Compound  Symmetry  System  Functional  Remark  Result
Cs3In2As3 (cesium indium arsenide)  Cmme  -  ML-evGW0  -  estimated band gap 1.73 eV
1L PtSe2 on an Au(110) electrode  -  -  ML-r2SCAN+rVV10 with HSE06 band edges  this method failed a lab check  electron barrier 0.79 eV
ZrPa2Zn2Ge8 (zirconium protactinium zinc germanide)  Pm  -  ML-r2SCAN+rVV10  -  shear modulus 65 GPa
V3Pt on AlN(000-1)  -  -  ML-DFT (r2SCAN)  -  interface energy 2.45 J/m²
Ra8Ga8O19  C2/m  -  ML-DFT (r2SCAN)  -  electronic permittivity 3.79
interface between Ni(001) and MoO2(−101)  -  -  ML-r2SCAN+rVV10  this method failed a lab check  work of separation 2.21 J/m²
calcium heptafluorotantalate (CaTaF7)  Pa-3  -  ML-DFT (r2SCAN)  -  electronic permittivity 2.32
VPd2 on α-Ga2O3(11-20)  -  -  ML-DFT (r2SCAN)  -  interface energy 0.14 J/m²
BeSeO4  I4mm  -  ML-DFT (r2SCAN)  -  mean electron effective mass 0.67 electron masses
Si3N4(10-10) [P31c]/AlInP2(100) [P-4m2] [zincblende (110)] junction  -  -  ML-r2SCAN+rVV10 with HSE06 band edges  -  valence offset (film less substrate) -1.18 eV
junction between NaSbO3 and Ba0.5Ca0.5SnO3 grown on SrTiO3(001)  -  -  an ML model of a dielectric-dependent hybrid with spin–orbit coupling  this method failed a lab check  hole barrier from the first layer into the second -0.19 eV
Sc2Ni2P3 (scandium nickel phosphide)  Cmcm  neutral P-site vacancy, P-rich chemical potentials  ML-DFT (r2SCAN)  -  formation energy 2.30 eV
amorphous Sn40As29S31  -  -  ML-r2SCAN with HSE06's shift  a learned potential made the glass; this method failed a lab check  estimated Tauc gap 0.47 eV
junction between β-(In0.25Ga0.75)2O3 and β-Al1.25In0.5Ga0.25O3 grown on β-Ga2O3(010)  -  -  an ML model of a dielectric-dependent hybrid with spin–orbit coupling  this method failed a lab check  electron barrier from the first layer into the second 0.92 eV
two-layer VOCl2  -  -  ML-r2SCAN+rVV10  this method failed a lab check  work of separation 0.215 J/m²
Li4FeCr3O8 (lithium iron chromium oxide)  Cmc2_1  neutral O-site vacancy, O-rich chemical potentials  ML-r2SCAN+U  -  formation energy 5.02 eV
KZnMnCl5 (potassium zinc manganese chloride)  C2/c  -  ML-r2SCAN+U+rVV10  -  mean electron effective mass 0.51 electron masses
Tm2Ni12Sb7  P-6  -  ML-DFT (r2SCAN)  -  shear modulus 36.0 GPa
monolayer SnSe2 on TaS2  -  -  ML-r2SCAN+rVV10  -  unrelaxed work of separation 0.25 J/m²
amorphous SiO2/HfO2 with an oxide layer of 50% Ca and 50% Tm  -  -  ML-DFT (r2SCAN)  a learned potential made the glass; this method failed a lab check; the HfO2 is largely crystalline  threshold shift -0.597 V
intermetallic Al4FeRh  Pccn  vacancy-mediated Al self-diffusion, path: the easiest  ML-r2SCAN on a learned potential's paths  -  migration barrier 0.54 eV
caesium hexafluorobromate (CsBrF6)  R-3  -  ML-DFT (r2SCAN)  -  electronic permittivity 2.45
Be5Al3B4 (beryllium aluminum boride)  P-43m  -  ML-r2SCAN, quasi-harmonic to first order  -  mean linear thermal expansion at 300 K by r2SCAN 10.1 10⁻⁶/K
intermetallic Y4Pt5Cu  P-6m2  -  ML-DFT (r2SCAN)  -  resistivity at 300 K 25.1 μΩ cm
BaSrMn2O5  P4/mmm  (111) surface, from the bulk band edges  ML-DFT (r2SCAN)  -  ionization potential 4.18 eV
NaInSe2(10-14) [R-3m]/FeP2(101) [Pnnm] junction  -  -  ML-r2SCAN+rVV10 with HSE06 band edges  -  valence offset (film less substrate) -0.90 eV
CaGe2RuO7  C2  -  ML-r2SCAN+U  -  shear modulus 53 GPa
intermetallic LiIr4Cu5  P4/mmm  -  ML-DFT (r2SCAN)  -  plasma frequency 5.44 eV
Ta2AlC(0001) [P6_3/mmc]/Si(110) [Fd-3m], lattice match 2  -  -  ML-r2SCAN+rVV10  this method failed a lab check  work of separation 4.16 J/m²
ScSBr  Pca21  -  ML-r2SCAN+rVV10  -  hole mass 0.94 m_e
chromium monoboride (CrB)  I4_1/amd  (112) surface plane  an ML model of the study of adsorption in HSE06+D4 (starting from r2SCAN's structures)  -  adsorption energy of H by HSE06+D4 -0.58 eV
SiO2(001) [P4_12_12]/InSb(110) [F-43m] junction  -  -  ML-r2SCAN+rVV10 with HSE06 band edges  -  valence offset (film less substrate) -4.03 eV